ML estimates for materials that may not exist (not simulated directly):

1. Au2 Ba4 Pd1 [#12]: ML-HSE06 hybrid DFT predicted band gap 0.00 eV